Surrogate-model predictions

| Crystal | Functional | Remark | Result |
|---|---|---|---|
| cubic TiPtGe(110) covered by cubic ZnAl2O4(110) | ML-predicted r²SCAN+rVV10 | - | ideal work of separation (W_sep) 2.3 J/m^2 |
| hexagonal VB2(10-12) covered by hexagonal NbN(10-12) | ML-predicted r²SCAN+rVV10 | - | ideal work of separation (W_sep) 6.8 J/m^2 |
| rhombohedral Y6WO12(01-12) covered by hexagonal VP(10-10) | ML-predicted r²SCAN+rVV10 | this method failed a lab check: work of separation | ideal work of separation (W_sep) 1.4 J/m^2 |
| orthorhombic RuB2(001) covered by hexagonal Co(0001) | ML-predicted r²SCAN+rVV10 | - | ideal work of separation (W_sep) 3 J/m^2 |
| cubic ScSe(100) covered by cubic K(110) | ML-predicted r²SCAN+rVV10 | - | ideal work of separation (W_sep) 0.4 J/m^2 |
| cubic KHgF3(110) covered by hexagonal WN(0001) | ML-predicted r²SCAN+rVV10 | this method failed a lab check: work of separation | ideal work of separation (W_sep) 2.4 J/m^2 |
| tetragonal AlGaAs2(100) [zincblende (110)] covered by TiO2(100) [P4_2/mnm] | ML-predicted r²SCAN+rVV10 | - | ideal work of separation (W_sep) 0.6 J/m^2 |
| BiOCl(001) covered by Al(111) | ML-predicted r²SCAN+rVV10 | this method failed a lab check: a work of adhesion's change between two substrates | separation work 0.3 J/m^2 |
| hexagonal AgCoO2(0001) covered by tetragonal TiAl(101) | ML-predicted r²SCAN+rVV10 | this method failed a lab check: work of separation | ideal work of separation (W_sep) 2.7 J/m^2 |
| tetragonal NbRu(101) covered by tetragonal TaO2(100) | ML-predicted r²SCAN+rVV10 | - | ideal work of separation (W_sep) 2.3 J/m^2 |